Estimates for ideal, clean interfaces

{"formula": "cubic NbIr3(100) on orthorhombic CsPbBr3(010)", "xc": "estimated r2SCAN+rVV10", "remark": "this method failed a lab check: work of separation", "work of separation per unit area [J m-2]": 1.6}
{"formula": "cubic SrPd2(100) on tetragonal Si3Ge(110) [diamond structure (100)]", "xc": "estimated r2SCAN+rVV10", "remark": "this method failed a lab check: work of separation", "work of separation per unit area [J m-2]": 3.2}
{"formula": "orthorhombic Al2TiO5(010) on cubic SrCl2(110)", "xc": "estimated r2SCAN+rVV10", "work of separation per unit area [J m-2]": 0.6}
{"formula": "cubic SrTl(110) on cubic Pd3Sn(111)", "xc": "estimated r2SCAN+rVV10", "work of separation per unit area [J m-2]": 2.1}
{"formula": "hexagonal TaB2(10-11) on rhombohedral Bi2Te2Se(0001)", "xc": "estimated r2SCAN+rVV10", "remark": "this method failed a lab check: work of separation", "work of separation per unit area [J m-2]": 0.6}
{"formula": "cubic Mg2Sn(111) on tetragonal Cu2CdGeSe4(001)", "xc": "estimated r2SCAN+rVV10", "work of separation per unit area [J m-2]": 0.8}
{"formula": "monoclinic Ni3Sn4(20-1) on TaN(10-11) (P-6m2)", "xc": "estimated r2SCAN+rVV10", "work of separation per unit area [J m-2]": 3.5}
{"formula": "Pt(111) on TaSi2(0001) (C40 structure)", "xc": "estimated r2SCAN+rVV10", "remark": "this method has passed no lab check, and failed one on pairs that react", "interface separation energy [J m-2]": 4.5}
{"formula": "tetragonal PdHg(110) on orthorhombic Y3Ge4(001)", "xc": "estimated r2SCAN+rVV10", "work of separation per unit area [J m-2]": 1.9}
{"formula": "tetragonal HfO2(001) on rhombohedral NaHF2(01-12)", "xc": "estimated r2SCAN+rVV10", "work of separation per unit area [J m-2]": 0.7}
{"formula": "I4/mcm Pt3Ge(101) on Fm-3m Ca(100)", "xc": "estimated r2SCAN+rVV10", "work of separation per unit area [J m-2]": 2.9}
{"formula": "cubic ThGe(100) on cubic Al(100)", "xc": "estimated r2SCAN+rVV10", "work of separation per unit area [J m-2]": 1.7}
{"formula": "cubic TbZn(110) on monoclinic LiTa3O8(110)", "xc": "estimated r2SCAN+rVV10", "remark": "this method failed a lab check: work of separation", "work of separation per unit area [J m-2]": 2}
{"formula": "Fd-3m TiW(110) [bcc (110)] on Pm-3m FeNi3(111)", "xc": "estimated r2SCAN+rVV10", "work of separation per unit area [J m-2]": 5.3}
{"formula": "cubic Na(100) on orthorhombic ScGe(001)", "xc": "estimated r2SCAN+rVV10", "work of separation per unit area [J m-2]": 0.8}
{"formula": "cubic GdSb(100) on hexagonal Be(10-11)", "xc": "estimated r2SCAN+rVV10", "work of separation per unit area [J m-2]": 1.6}
{"formula": "Ce(111)/AlF3(11−20) interface", "xc": "estimated r2SCAN+rVV10", "remark": "this method failed a lab check: a work of adhesion's change between two substrates", "interface separation energy [J m-2]": 0.9}
{"formula": "Y(0001)/MgF2(101) interface", "xc": "estimated r2SCAN+rVV10", "remark": "this method failed a lab check: a work of adhesion's change between two substrates", "interface separation energy [J m-2]": 0.9}
{"formula": "cubic Pd(110) on cubic Rh(110)", "xc": "estimated r2SCAN+rVV10", "work of separation per unit area [J m-2]": 5.3}
{"formula": "cubic TbZn(111) on TiSi2(010) (Cmcm)", "xc": "estimated r2SCAN+rVV10", "work of separation per unit area [J m-2]": 3}
{"formula": "Os(0001)/MgO(110) interface", "xc": "estimated r2SCAN+rVV10", "remark": "this method failed a lab check: a work of adhesion's change between two substrates", "interface separation energy [J m-2]": 2.4}
{"formula": "trigonal Rb2PtC2(10-10) on rhombohedral NaNO3(10-14)", "xc": "estimated r2SCAN+rVV10", "work of separation per unit area [J m-2]": 0.4}
{"formula": "hexagonal Ti(10-10) on cubic MgPd(100)", "xc": "estimated r2SCAN+rVV10", "work of separation per unit area [J m-2]": 4}
{"formula": "hexagonal Tl(10-10) on hexagonal MoSe2(0001)", "xc": "estimated r2SCAN+rVV10", "remark": "this method failed a lab check: work of separation", "work of separation per unit area [J m-2]": 0.5}